a Ru(10-11)/AcOCl(001) stack was studied in ML-r²SCAN+rVV10 (remark: this method failed a lab check), where its work of separation equals 0.79 J m⁻².

Within ML-DFT (r2SCAN), In at infinite dilution in Zr (zirconium) (space group P63/mmc, no. 194) is found to have a heat of solution with respect to the pure elemental solute of -0.91 eV.

Within ML-DFT (r2SCAN), Fe and Ta on each other's sites in TaFe4Si (space group P-6m2) (charge: 0) is found to have an E_f (close antisite pair) of 0.97 eV.

Pt2Ag2Hg3 (space group I4/mmm) was studied in ML-DFT (r2SCAN), where its shear modulus equals 24.9 GPa.

Within ML-r²SCAN+rVV10, CdBaSiSe4 (space group Fdd2, no. 43) is found to have an effective mass of electrons of 0.59 m_0.

Within ML-DFT (r2SCAN), Fe9Si4Mo27 (space group P63/m, no. 176) is found to have a shear modulus of 115 GPa.

Within ML-DFT (r2SCAN), BaGe6Bi3Au7 (space group Pc, no. 7) (remark: without LO-TO splitting) is found to have a top zone-centre optical mode of 208 cm^-1.

crystalline VWC2 in contact with a-ZrO2, interfacial oxygen 7 nm⁻² was studied in ML-DFT (r2SCAN) (remark: a learned potential made the glass), where its work of adhesion W_ad for rigid separation equals 2.89 J m⁻².

Ag at infinite dilution in Sn (tin) (space group I41/amd, no. 141) was studied in ML-DFT (r2SCAN), where its heat of solution with respect to the pure elemental solute equals 0.42 eV.

Mn2SrAsSb (space group Cmcm, no. 63) was studied in ML-hybrid DFT (HSE06), where its predicted bandgap equals 0.68 eV.

a (1-10)-oriented Ag3Nb3K2Cs4S12 surface (space group P1, no. 1) was studied in an ML model of the study of adsorption in HSE06 (starting from r²SCAN's structures), where its HSE06-calculated oxygen adsorption energy ΔE_O equals 1.82 eV.

I-42m Cu2CdSiTe4(001) on P42/nmc ZrO2(100), fit 2 was studied in ML-r²SCAN+rVV10 with HSE06 band edges, where its valence band offset E_v(Cu2CdSiTe4) − E_v(ZrO2) equals 3.15 eV.

Within ML-DFT (r2SCAN), NiCs2H2F2 (space group Cm, no. 8) is found to have an effective mass of electrons of 5.2 m_0.

SiTcO5 (space group I-4) was studied in ML-DFT (r2SCAN), where its predicted bandgap equals 0.43 eV.

RuVInO6 (space group P42nm, no. 102) was studied in ML-hybrid DFT (HSE06), where its predicted bandgap equals 1.54 eV.

ZnHo7Ni8O24 (space group C2/m, no. 12) was studied in ML-DFT (r2SCAN) (remark: 4f levels left out), where its predicted bandgap equals 0.00 eV.